Rough figures, taken from calculations and perturbed at random.

With approximate r2SCAN meta-GGA, the ΔEm ([0 1 0] direction) for S diffusing interstitially in ordered crystalline InGaZnO₄ (No. 10, doubly positive) is 1.5 eV.
If approximate r2SCAN meta-GGA is used for B diffusing interstitially in bulk 2H-MoS₂ (No. 194, singly negative), the resulting migration barrier in the (0 0 1) plane is 0.86 eV.
For Mn diffusing interstitially in 4H-SiC (No. 186, singly positive) (remark: The lowest form's or the saddle's largest moves, in the smaller cell and then in HSE06, add up to over 0.8 Å, so HSE06's value is less sure; At the highest saddle the closed shell isn't the lowest electronic state; If the spin changes on the way, to 2 unpaired electrons, the barrier in r2SCAN in the smaller cell could be as low as 3.01 eV; If the spin changes on the way, to 4 unpaired electrons, the barrier in r2SCAN could be as low as 2.41 eV; If the spin changes on the way, to 4 unpaired electrons, the barrier in HSE06 could be as low as 2.28 eV), approximate HSE06 hybrid DFT gives the migration barrier in the (0 0 1) plane as about 3.4 eV.
For the migration barrier in the (0 0 1) plane of S migration by the vacancy mechanism in SnO (P4/nmm, tetragonal, on O's site, paired with a vacancy of O, charge 0) (remark: The lowest form's or the saddle's largest moves, in the smaller cell and then in HSE06, add up to over 0.8 Å, so HSE06's value is less sure), approximate r2SCAN meta-GGA yields about 1.8 eV.
Within the approximate HSE06 hybrid DFT approximation, the ΔEm ([0 0 1] direction) for Ge diffusing interstitially in zircon-type ZrSiO₄ (No. 141, net charge +4) (remark: r2SCAN's barrier changed by +0.51 eV from the smaller supercell to the larger, so it may not be converged in the cell's size) takes the value 1.08 eV.
For Cl diffusing interstitially in zinc-blende BAs (No. 216, singly negative), the 3D migration barrier expected from approximate r2SCAN meta-GGA is 1.53 eV.
Estimated ΔEm ([0 1 0] direction) for Ag migration by the interstitial mechanism in Al2O3 (C2/m, θ-phase, charge +1) (remark: The lowest form's or the saddle's largest moves, in the smaller cell and then in HSE06, add up to over 0.8 Å, so HSE06's value is less sure) (approximate r2SCAN meta-GGA): about 0.24 eV.
In the case of migration of the Sc_{Ga}–Va_{Ga} pair in Ga1 P1 (triply negative), the 3D migration barrier from approximate HSE06 hybrid DFT is 2.34 eV.
At the approximate r2SCAN meta-GGA level, the 3D migration barrier for Zn migration by the vacancy mechanism in GaP (F-43m, zinc-blende, on Ga's site, paired with a vacancy of Ga, charge -4) (remark: The guest and the vacancy have formal charges of one sign, so they may repel, and be kept together only by the definition) is about 2.01 eV.
With approximate r2SCAN meta-GGA, the 3D migration barrier for La migration by the vacancy mechanism in BAs (F-43m, zinc-blende, on B's site, paired with a vacancy of B, charge -3) is about 3.45 eV.
Approximate r2SCAN meta-GGA | B diffusing interstitially in Cd1 Te1 (singly positive) | 3D migration barrier | 1.1 eV
Turning to Ga migration by the interstitial mechanism in SrTiO3 (I4/mcm, tetragonal, charge +3), the approximate r2SCAN meta-GGA 3D migration barrier amounts to about 0.1 eV.
Checked the approximate r2SCAN meta-GGA energy barrier for migration in at least the [0 0 1] direction for migration of the C_{N}–Va_{N} pair in β-Si₃N₄ (No. 176, net charge 0) (remark: In r2SCAN a form with the empty site further from the guest, or the host further rearranged, lies up to 0.4 eV below the lowest compact form; The program warned of excitonic_instability at the lowest form or on the highest hop, so an electronic state may not be the lowest; At the highest saddle the closed shell isn't the lowest electronic state) and got 4.8 eV.
Next is H diffusing interstitially in Te1 Zn1 (singly negative), where approximate r2SCAN meta-GGA puts the 3D migration barrier at about 0.90 eV.
For the 3D migration barrier of C diffusing interstitially in anatase TiO₂ (No. 141, net charge +4), approximate HSE06 hybrid DFT yields 1.32 eV.
Result for Hf diffusing interstitially in Ga1 Sb1 (singly positive, unpaired electrons: 3) (remark: If the spin changes on the way, to 1 unpaired electrons, the barrier in r2SCAN could be as low as 1.19 eV), approximate r2SCAN meta-GGA level, 3D migration barrier: 1.34 eV.
The approximate r2SCAN meta-GGA prediction for the 3D migration barrier of Mn diffusing interstitially in zinc-blende ZnS (No. 216, doubly positive, unpaired electrons: 5) is 1.39 eV.
Density functional theory with approximate HSE06 hybrid DFT puts the ΔEm ([0 0 1] direction) for Ge diffusing interstitially in zircon-type HfSiO₄ (No. 141, net charge +4) (remark: r2SCAN's barrier changed by +0.46 eV from the smaller supercell to the larger, so it may not be converged in the cell's size) at 1.12 eV.
